Estimated by a model fitted to DFT

With ML-r²SCAN+rVV10, we obtain for the Ir₃Si₄(100)/tetragonal YSi₂(001) interface an ideal work of separation of 2.6 J/m2.

With ML-r²SCAN+rVV10, we obtain for the TaIr₃(110)/GaP(100) interface (remark: this method failed a lab check: work of separation) an ideal work of separation of 3.7 J/m2.

With ML-r²SCAN+rVV10, we obtain for the FeSn(101̄0)/ZnO(101̄0) interface (remark: this method failed a lab check: work of separation) an ideal work of separation of 1.4 J/m2.

Calculations on the Cr₂AlC(0001)/CsF(100) interface with ML-r²SCAN+rVV10 (remark: this method failed a lab check: work of separation) yield an ideal work of separation of 0.4 J/m2.

With ML-r²SCAN+rVV10, we obtain for F-43m InP(111)B on P63/mmc Na3P(0001) an ideal work of separation of 1.2 J/m2.

With ML-r²SCAN+rVV10, we obtain for the GaGeTe(0001)/Cs₂GeF₆(111) interface an ideal work of separation of 0.2 J/m2.

Calculations on the NbIr₃(100)/MgAu(100) interface with ML-r²SCAN+rVV10 yield an ideal work of separation of 3.7 J/m2.

Calculations on the CoGe(100)/Ni₃Se₂(101̄1) interface with ML-r²SCAN+rVV10 yield an ideal work of separation of 1.5 J/m2.

With ML-r²SCAN+rVV10, we obtain for the Mo₂N(001)/TiGa₃(001) interface an ideal work of separation of 3.4 J/m2.

Calculations on the cubic NbN(100)/KLaS₂(0001) interface with ML-r²SCAN+rVV10 (remark: this method failed a lab check: work of separation) yield an ideal work of separation of 0.3 J/m2.

Calculations on P42/n Hf3Ge(110) on P63/mmc Mo2GaC(0001) with ML-r²SCAN+rVV10 yield an ideal work of separation of 5.2 J/m2.

With ML-r²SCAN+rVV10, we obtain for P21/c Co2Al9(101) on Pmn21 Cu3AsS4(010) (remark: this method failed a lab check: work of separation) an ideal work of separation of 2.2 J/m2.

Calculations on the Mo₂B(001)/Cr₃C₂(100) interface with ML-r²SCAN+rVV10 yield an ideal work of separation of 5.6 J/m2.

Calculations on the HoTl(100)/ErSb(100) interface with ML-r²SCAN+rVV10 yield an ideal work of separation of 1.8 J/m2.

With ML-r²SCAN+rVV10, we obtain for the SrPd₅(101̄0)/Ru(101̄0) interface an ideal work of separation of 4.2 J/m2.

Calculations on the VNi₃(101)/LaCd(110) interface with ML-r²SCAN+rVV10 yield an ideal work of separation of 3.5 J/m2.

With ML-r²SCAN+rVV10, we obtain for Cu3Au(111) on Mg-ended KMgF3(001) (cubic perovskite structure) (remark: this method failed a lab check: a work of adhesion's change between two substrates) an ideal work of separation of 0.5 J/m2.

With ML-r²SCAN+rVV10, we obtain for the FePt(001)/Ni₃Ge(111) interface an ideal work of separation of 3.9 J/m2.

With ML-r²SCAN+rVV10, we obtain for I41md NbP(001) on Cmcm InBr(010) (remark: this method failed a lab check: work of separation) an ideal work of separation of 1.7 J/m2.

With ML-r²SCAN+rVV10, we obtain for the NbRu(111)/TiC(100) interface an ideal work of separation of 3.5 J/m2.

With ML-r²SCAN+rVV10, we obtain for the NbTe₄(100)/OsAl₂(001) interface (remark: this method failed a lab check: work of separation) an ideal work of separation of 1.1 J/m2.

Calculations on the tetragonal MoO₂(100)/TmMg(110) interface with ML-r²SCAN+rVV10 yield an ideal work of separation of 3.6 J/m2.

With ML-r²SCAN+rVV10, we obtain for Pnma Ir3Si4(100) on Fd-3m ZnAl2O4(100) (remark: this method failed a lab check: work of separation) an ideal work of separation of 2.5 J/m2.

With ML-r²SCAN+rVV10, we obtain for the TiRe(110)/NbP(101) interface an ideal work of separation of 4.9 J/m2.